Values estimated by a neural network for real and hypothetical materials (not calculations)

* IrAsS (space group R3m), temperature: 300: ML-r²SCAN+D4 isotopically pure average lattice thermal conductivity at 300 K (r2SCAN, BTE) 56 W/(m·K)
* Ba2TlSbS5 (space group Cmc21): ML-r2SCAN isotopically pure average lattice thermal conductivity at 300 K (r2SCAN, BTE) 0.7 W/(m·K)
* half-Heusler PdErSb, temp. 300 K: ML-r2SCAN isotope-pure lattice thermal conductivity (LTC) 8 W/(m·K)
* Ti2InGaSe6S (space group Immm), temperature: 300: ML-r2SCAN isotopically pure average lattice thermal conductivity at 300 K (r2SCAN, BTE) 2.5 W/(m·K)
* Cd3BeTe4 (space group P-4m2), temp. 300 K: ML-r²SCAN+rVV10 isotope-pure lattice thermal conductivity (LTC) 4 W/(m·K)
* VTaLi2N4 (space group I-42d), temp. 300 K: ML-r2SCAN isotope-pure lattice thermal conductivity (LTC) 16 W/(m·K)
* BiBaBSe4 (space group P21/m): ML-r²SCAN+rVV10 isotopically pure average lattice thermal conductivity at 300 K (r2SCAN, BTE) 0.7 W/(m·K)
* KCsO (space group Pnma), temp. 300 K: ML-r2SCAN isotope-pure lattice thermal conductivity (LTC) 0.9 W/(m·K)